Rough figures, taken from calculations and perturbed at random.

Applied to substitutional As on Si site 2 (2 Mo and 3 Si neighbors) in layer 1 of the a-Mo₀.₃₃Si₀.₆₇/Si interface (sample 1), approximate HSE06 + spin-orbit coupling gives the segregation energy E_seg from the bulk as about -0.51 eV.
As for S for Si in the film (site 1, with 2 Ti and 2 Si as neighbours) at a contact of amorphous Ti0.50Si0.50 on Si, wide sample 9, the segregation energy E_seg from the bulk with approximate HSE06 (VASP, unrelaxed) comes out at -1.7 eV.
Applied to C_Ge or C_Si at the Si₀.₅Ge₀.₅/Si(111) interface (1.95×10¹⁴ cm⁻²) (remark: the alloy is an ordered stand-in), approximate r2SCAN gives the energy at the substitutional site in the third Si atomic layer relative to the main interface site as 0.1 eV.
The approximate r2SCAN data give the Ea for diffusion for Ta migration by the vacancy mechanism in Ru (P63/mmc, hcp, on Ru's site, paired with a vacancy of Ru) as 5.21 eV.
Turning to a pair made of substitutional In and substitutional Ga in diamond-cubic germanium (Fd-3m), the approximate r2SCAN lowest energy found at a separation of 4.01 Å relative to the nearest-neighbor pair (charge state -2) amounts to -0.55 eV.
Checked the approximate HSE06 energy at the top of the highest solute-atom jump for the Cl–vacancy pair moving on the O sublattice in rhombohedral lanthanum aluminium oxide (1+ charge state) (remark: The final single points moved r2SCAN's barrier by +0.20 eV, so it depends on the k-points, or on which electronic state a run finds) and got 3.9 eV.
If you need the dopant energy at the interface relative to that in bulk Si₀.₅Ge₀.₅ for Zn_Ge or Zn_Si at the Si₀.₅Ge₀.₅/Si(111) interface (1.95×10¹⁴ cm⁻²) (remark: the alloy is an ordered stand-in), approximate r2SCAN gives 0.08 eV.
Result for a pair made of a Si-on-C antisite and substitutional As on the Si site in 4H-carborundum (P6₃mc) (remark: As_Si–Si_C can rearrange into a lower defect), approximate HSE06 level, metastable (0/−) defect level above the top of the valence band: about 3.3 eV.
Approximate r2SCAN | the Ga–vacancy pair moving on the Al sublattice in zinc-blende aluminium arsenide (3- charge state) | migration barrier in all three dimensions | about 2.2 eV
Approximate r2SCAN | the Cr–vacancy pair moving on the Pt sublattice in fcc platinum (remark: In r2SCAN the guest polarises the host, so that the supercell has 14 Bohr magnetons at the lowest form, and 8 at the saddle) | migration barrier in all three dimensions | 1.00 eV
Evaluating the segregation energy at the most favourable site for cobalt in nickel at 400 K with approximate r2SCAN gives -0.17 eV.
In approximate r2SCAN+rVV10 with HSE06 band edges, the ΦBp associated with Pm-3m YPt3(100) on P63/mmc InSe(0001) (remark: this method failed a lab check: a barrier's change between two metals on one substrate) is about 0.8 eV.
For magnesium fluoride (110) on top of titanium nickel tin (110), the valence band offset Ev(MgF₂) − Ev(TiNiSn) at the approximate r2SCAN+rVV10 with HSE06 band edges level of theory is about -6.08 eV.
The approximate r2SCAN functional places the (0/−) defect level above the top of the valence band for a pair made of substitutional La on the Hf site and substitutional C on the O site in baddeleyite-type hafnium(IV) oxide at 1.78 eV.
Our approximate r2SCAN estimate of the metastable (3+/2+) defect level above the top of the valence band for a pair made of substitutional Ti on the In site and substitutional C on the O site in bixbyite diindium trioxide is about 0.77 eV.
Density functional theory with approximate r2SCAN+rVV10 with HSE06 band edges puts the valence band offset Ev(Bi₂OS₂) − Ev(HfSe₃) for Bi₂OS₂(001) on top of hafnium triselenide (001) at about -0.37 eV.
If approximate HSE06 is used for Li_i at the Ge/Si(110) heterointerface (1.59×10¹⁴ cm⁻²), the resulting impurity energy at the interface relative to the Si interior is -0.13 eV.
Applied to the P-on-As substitutional defect at the interface of In₀.₅Al₀.₅As on (001)-oriented In₀.₅Ga₀.₅As (1.44×10¹⁴ cm⁻²), approximate HSE06 gives the partitioning energy (bulk In₀.₅Al₀.₅As minus bulk In₀.₅Ga₀.₅As) as about -0.12 eV.
